A fitted model's guesses for real and hypothetical materials

Calculations on Li2Ag5O6 [P-31m, no. 162] with ML-r²SCAN yield a shear modulus of 20 GPa.
With ML-r²SCAN, we obtain for BaZnSb4 [Cmc21] a shear modulus of 18 GPa.